Properties predicted by machine learning for known or invented materials:

When a (010)-oriented monoclinic Al5 As3 S3 surface [Cm] is calculated with ML-DFT-r2SCAN, the VBM depth below vacuum is 6.04 eV. When tetragonal As1 Rh1 Sr1 [I4₁md] is calculated with ML-DFT-r2SCAN, the plasma frequency ω_p is 2.98 eV. We ran ML-r²SCAN with hybrid band edges on the Hf₀.₉Sr₀.₁O₁.₉/SiGe₃ interface (remark: a learned potential made the glass; this method failed a lab check) and found that its band offset CBM(Hf₀.₉Sr₀.₁O₁.₉) − CBM(SiGe₃) is 2.45 eV. When amorphous Fe35P25Co35Si5 is calculated with ML-DFT-r2SCAN (remark: a learned potential made the glass), the density is 7.23 g/cm^3. We ran ML-DFT-HSE06 on monoclinic N3 Sr2 Ta1 [C2/c] and found that its electronic dielectric constant is 4.97. When the PdGe(101)/RuP₂(010) interface is calculated with ML-r²SCAN+rVV10 (remark: this method failed a lab check), the interface separation energy is 2.02 J/m2. We ran ML-r²SCAN+rVV10 on monoclinic C₁₂H₁₂Br₂CuN₂ [C2/c] and found that its hole mass is 13.0 m_e. When amorphous Sb55Mg23Ta22 oxynitride with 23% N is calculated with ML-DFT-r2SCAN (remark: a learned potential made the glass), the predicted bandgap energy with band tails included is 2.44 eV.